NiPt3As12 (R-3); ML-r2SCAN+rVV10; E_f -0.37 eV per atom
tetragonal ordered Ge0.5Si0.5Mg2 (I4_1md, #109); ML-DFT-HSE06; estimated band gap 0.44 eV
amorphous GaAsSbSe (atomic ratio Ga:As:Sb:Se = 17:17:15:51); ML-r2SCAN+rVV10 (remark: a learned potential made the glass); E-modulus 25.5 GPa
amorphous As36Ge23Si11Te30; ML-r2SCAN+D3 (remark: a learned potential made the glass); formation energy per atom (ΔEf) 0.07 eV per atom